crystal & symmetry & theory & predicted energy band gap [eV] \\
\hline
Y₃Mn₂NiTe₇ & C2/c, No. 15 & ML-r2SCAN+rVV10 & 0.1 \\